{"formula": "LiF4N5", "sg": "R-3m", "xc": "ML-r²SCAN", "shear modulus [GPa]": 6.7}